Machine-learning estimates, not calculations

Mo(110) on BeAl2O4(101) (olivine structure) | ML-predicted r2SCAN+rVV10 (remark: this method failed a lab check: a work of adhesion's change between two substrates) | work of separation 2.04 J/m2
antiperovskite Ti3InN(111)/orthorhombic ScGe(001) | ML-predicted r2SCAN+rVV10 | work of separation 2.58 J/m2
cubic PtP2(100)/cubic CsCl(100) | ML-predicted r2SCAN+rVV10 | work of separation 0.61 J/m2
cubic Cs2PtCl6(111)/rhombohedral RbErS2(0001) | ML-predicted r2SCAN+rVV10 | work of separation 0.33 J/m2
orthorhombic Pd3S(001)/CsCl-type TmTl(100) | ML-predicted r2SCAN+rVV10 | work of separation 3.98 J/m2
La(111) in contact with AlF3(01−12) | ML-predicted r2SCAN+rVV10 (remark: this method failed a lab check: a work of adhesion's change between two substrates) | work of separation 1.06 J/m2
Pb(001) in contact with V-terminated SrVO3(001) | ML-predicted r2SCAN+rVV10 (remark: this method has passed no lab check, and failed one on pairs that react) | work of separation 0.59 J/m2
monoclinic HfSe3(001)/hexagonal GaN(11-20) | ML-predicted r2SCAN+rVV10 | work of separation 0.38 J/m2